hexagonal Rh6AuSi3As (10-10) in P-6m2
functional: ML-RPBE
adsorption energy of atomic oxygen at the GGA-RPBE level: 0.49 eV

trigonal Zr2(SiN2)N2 (0001) in P-3m1
functional: ML-DFT-r2SCAN
VBM depth below vacuum: 6.49 eV

amorphous SiO2/HfO2 with a mixed-oxide dipole layer (50% Yb, 50% Ga)
functional: ML-DFT-r2SCAN
remark: a learned potential made the glass; this method failed a lab check; the HfO2 is largely crystalline
Vth change: -0.081 V

trigonal KSrRh2Sb2 in P-3m1
functional: ML-DFT-r2SCAN
bulk resistivity at room temperature: 28.1 μΩ cm

bilayer Ta2NiS6
functional: ML-r2SCAN+rVV10
remark: this method failed a lab check
energy per unit area required to separate the layers: 0.328 J/m2

monoclinic Tb3Ni2Ge4 (40-1) in C2/m
functional: ML-DFT-r2SCAN
work function Φ: 3.72 eV

VN/BeTe(001)
functional: ML-DFT-r2SCAN
γ_int: 0.55 J/m2

orthorhombic Ho3TmSc3AuS12 in Pnma
functional: ML-r2SCAN+rVV10
valence-band hole effective mass: 1.07 m₀

ZrPt3/AlN(10-10)
functional: ML-DFT-r2SCAN
γ_int: 2.05 J/m2

GaN with an a-Sc0.7Zr0.3ON0.43 overlayer
functional: ML-r2SCAN with hybrid band edges
remark: a learned potential made the glass; this method failed a lab check
conduction-edge offset (Sc0.7Zr0.3O1N0.43 relative to GaN): 0.96 eV

tetragonal LaAcO2S in I4mm
functional: ML-DFT-r2SCAN
static dielectric constant ε_0: 20.5

trigonal Ca2Al2O5 (0001) in P-3m1
functional: ML-RPBE
E_ads of CO (RPBE): 0.09 eV

largely disordered Al3Pt electrode on a-HfO2, interfacial oxygen 7 nm⁻²
functional: ML-DFT-r2SCAN
remark: a learned potential made the glass; this method failed a lab check
Φ_m,eff: 3.50 eV

ML Sb2Te3 supported on Ta(111)
functional: ML-r2SCAN+rVV10
work per unit area to rigidly separate the interface: 4.90 J/m2

monoclinic RbCuTe2 in P21/c, substitutional Sr on the Rb site
functional: ML-r2SCAN+rVV10 with HSE06 band edges
remark: further charges may be stable
trap level E_t − E_v (1−/0): 1.07 eV

Ba3CaTi4O12 in Im-3m, Li on Ba's site
functional: ML-DD-RSH-CAM
remark: further charges may be stable
trap level E_t − E_v (1−/0): 1.07 eV